Surrogate-model predictions

Formula  Functional  Remark  Ideal work of separation [J/m2]
Nb4O5(101)/SrWO4(101) junction  ML-r²SCAN+rVV10  this method failed a lab check: work of separation  1.5
InGaP2(112) [zincblende (110)]/YPtSb(110) junction  ML-r²SCAN+rVV10  -  1.3
Im-3m V(111) on F-43m SiC(100)  ML-r²SCAN+rVV10  this method failed a lab check: work of separation  6.1
Pd(111) on Sc-ended ScB2(0001) (aluminium diboride structure)  ML-r²SCAN+rVV10  this method has passed no lab check, and failed one on pairs that react  5
Fm-3m InTe(100) on P-6m2 MoP(10-11)  ML-r²SCAN+rVV10  -  1.6
Y2C(0001)/InI(001) junction  ML-r²SCAN+rVV10  this method failed a lab check: work of separation  1.6
Ag(111)/YCo5(10-10) junction  ML-r²SCAN+rVV10  -  2.6
TiRu(111)/VP(10-10) junction  ML-r²SCAN+rVV10  -  3.9